Rough figures, taken from calculations and perturbed at random

1. diamond cubic Si (space group No. 227), Ga–C complex (Ga_Si–C_i): approximate HSE06 (remark: the host may rearrange around Ga_Si–C_i(+1)) ε(+1/0) − Ev 0.12 eV
2. wurtzite AlN, Be–vacancy complex (Be_Al–V_Al): approximate HSE06 (remark: Be_Al–v_Al(+2) can rearrange into a lower defect; the host may rearrange around Be_Al–v_Al(+2); Be_Al–v_Al(+1) can rearrange into a lower defect; the host may rearrange around Be_Al–v_Al(+1); Be_Al–v_Al can rearrange into a lower defect) ε(+2/+1) − Ev 0.89 eV
3. C54 TiSi2, vacancy-assisted diffusion of substitutional P on Si sites: approximate r2SCAN E_mig along [1 0 0] 0.68 eV
4. baddeleyite (ZrO2), Cl–Hf complex (Cl_O–Hf_Zr): approximate HSE06 pairing energy for EF at midgap (energy cost of separating the pair) 0.24 eV
5. α-quartz SiO2, As–vacancy complex (As_Si–V_Si): approximate HSE06 (remark: As_Si–v_Si(+1) may not be converged) ε(+1/0) − Ev 2.65 eV
6. 4H-SiC (space group No. 186), As–Cl complex (As_Si–Cl_C): approximate HSE06 (remark: As_Si–Cl_C(+4) may not be converged) ε(+4/+3) − Ev 0.19 eV
7. ZB InP, O–P complex (O_P–P_In): approximate HSE06 pairing energy for (O_P–P_In)^• from O_P^• + P_In^× (energy cost of separating the pair) 1.98 eV
8. polar orthorhombic HfO2, interstitial Mn (Mn_i) diffusion, triply positive, unpaired electrons: 4: approximate HSE06 (remark: r2SCAN's barrier changed by +0.44 eV from the smaller supercell to the larger, so it may not be converged in the cell's size) E_mig along [0 0 1] 2.17 eV